Estimates for ideal, clean interfaces

Fd-3m Bi2Ir2O7 (111) with a P6/mmm ThNi2 (0001) overlayer; estimated r2SCAN+rVV10; work of separation: 4.58 J/m²
Pm-3m UO3 (100) with a C2/m Ga2O3 (100) overlayer; estimated r2SCAN+rVV10; work of separation: 0.48 J/m²
R-3m RbLaSe2 (10-14) with an I4/mcm CuAl2 (110) overlayer; estimated r2SCAN+rVV10 (remark: this method failed a lab check: work of separation); work of separation: 0.85 J/m²
R-3m SnSb2Te4 (0001) with an Im-3m V (110) overlayer; estimated r2SCAN+rVV10 (remark: this method failed a lab check: work of separation); work of separation: 2.33 J/m²
Mg (0001) on top of Pd-terminated PdCoO2 (0001); estimated r2SCAN+rVV10 (remark: this method has passed no lab check, and failed one on pairs that react); work of separation: 3.84 J/m²
P-3m1 PdTe2 (0001) with a Pm-3m YZn (110) overlayer; estimated r2SCAN+rVV10; work of separation: 2.25 J/m²
P6/mmm TiB2(0001) on Pmc21 AlGaN2(010) [wurtzite (10-10)]; estimated r2SCAN+rVV10 (remark: this method failed a lab check: work of separation); work of separation: 4.26 J/m²
Pn-3m Cu2O (111) with a P6/mmm NbB2 (0001) overlayer; estimated r2SCAN+rVV10 (remark: this method failed a lab check: work of separation); work of separation: 4.1 J/m²